Estimates, from a fitted model

For each compound: ML-estimated bandgap [eV]; ML-estimated volume modulus [gigapascals]; ML-estimated volume per atom [Å³ per atom]; ML-estimated microhardness [GPa]
K$_{2}$PdCl$_{3.85}$F$_{0.15}$ (P4/mmm, tetragonal) is 1.9 15 28.8 0.79
NaYTe$_{2}$ is 2.3 31 31.4 1.36
CuS2Cl6 is 2.3 11 25.5 0.92
Cs$_{0.95}$In$_{0.05}$I is 5.3 12 48.5 0.211
MgCuS$_{2}$ is 1.5 70 19.04 2.04
EuAg$_{2}$LaS$_{4}$ is 1.7 61 22.5 1.76
In$_{0.9}$Al$_{0.1}$CuSiSe$_{4}$ is 2.0 44 24.1 2.92
Sr2.91Ba0.09GeSb2Se8 is 1.1 35 28.0 1.60
ZnAl$_{1.46}$Ga$_{0.54}$O$_{4}$ is 5.9 200 9.69 13.6
In$_{1.31}$Cu$_{0.69}$Se$_{2.1}$ is 1.1 48 25.7 2.08
LaPb$_{2}$VN$_{4}$ (Pmn2$_{1}$, orthorhombic) is 1.5 80 16.52 4.46
K$_{3}$GaAs$_{2}$ is 1.1 20 32.1 1.51
RbTbTe2 is 2.2 29 37.0 1.26
C18H10Br2O2S2 (P-1) is 2.0 12 11.89 2.10
Ag$_{3}$Zn(BO$_{2}$)$_{5}$ is 3.3 130 10.70 8.4
Na$_{2}$SnGeO$_{5}$ is 4.1 73 13.38 4.37
CsYS2 is 3.9 46 28.8 2.13
BiRuS (P21/c) is 0.55 120 19.29 5.5
Eu$_{0.98}$Ba$_{0.02}$Cd$_{2}$As$_{2}$ is 0.77 51 25.3 2.71
BaSb$_{1.4}$As$_{0.6}$Se$_{4}$ is 1.3 26 29.4 0.98
BPS is 2.1 49 14.99 7.3
Hg$_{0.04}$Mg$_{0.96}$Se is 3.9 63 20.9 1.65
Zn$_{0.98}$Sr$_{0.02}$SiAs$_{2}$ is 1.8 75 21.6 8.8
CsAl(TeS$_{3}$)$_{2}$ is 2.2 17 28.6 1.36
MnC₂S₂N₁.₈Cl₀.₂ is 4.1 22 18.58 1.86
Cu$_{0.4}$Zn$_{2.6}$InS$_{4}$ is 2.4 67 20.9 2.69
CaFe2Sb2O7 is 1.9 110 12.42 7.2
Cs2TeBr4O2 is 2.5 10 32.4 0.78
KTiWO$_{6}$ is 3.2 90 14.36 5.7
YMnSbO is 0.73 67 19.48 4.10
BiCl$_{0.3}$F$_{2.7}$ is 4.3 52 14.40 1.12
V3Cu5O12F is 2.0 90 11.79 6.1